{"compound": "beta-NaFeO2-type magnesium tin nitride", "system": "selenium incorporated on the nitrogen sublattice (SeN)", "method": "ML-r2SCAN with HSE06 band edges", "remark": "further charges may be stable", "(+1/0) level relative to the valence band maximum [eV]": 2.29}
{"compound": "ScVO₄ (scandium orthovanadate)", "space_group": "Cmcm", "system": "nitrogen incorporated on the oxygen sublattice (N_O)", "method": "ML-r2SCAN with HSE06 band edges", "remark": "further charges may be stable", "(+1/0) level relative to the valence band maximum [eV]": 1.28}
{"compound": "Y3AgSiSe7", "space_group": "P63", "system": "O on Se's site", "method": "ML-HSE06", "remark": "further charges may be stable", "(+1/0) level relative to the valence band maximum [eV]": 0.03}
{"compound": "scheelite-type F₄SrZn", "system": "lithium incorporated on the strontium sublattice (LiSr)", "method": "ML-HSE06", "remark": "further charges may be stable", "(+1/0) level relative to the valence band maximum [eV]": 0.45}
{"compound": "GaN (gallium(III) nitride)", "space_group": "P6₃mc", "system": "boron incorporated on the gallium sublattice (BGa)", "method": "ML-r2SCAN", "remark": "further charges may be stable", "(+1/0) level relative to the valence band maximum [eV]": 0.01}
{"compound": "SrSc₂S₄ (strontium scandium sulfide)", "space_group": "Pnma", "system": "vanadium incorporated on the scandium sublattice", "method": "ML-r2SCAN with HSE06 band edges", "remark": "further charges may be stable", "(+1/0) level relative to the valence band maximum [eV]": 0.62}
{"compound": "Na3Sc3ZrS8", "space_group": "R-3m", "system": "F on S's site", "method": "ML-HSE06", "remark": "further charges may be stable", "(+1/0) level relative to the valence band maximum [eV]": 2.35}
{"compound": "Au3NbTe4", "space_group": "P-43m", "system": "W on Nb's site", "method": "ML-r2SCAN+rVV10 with HSE06 band edges", "remark": "further charges may be stable", "(+1/0) level relative to the valence band maximum [eV]": 0.93}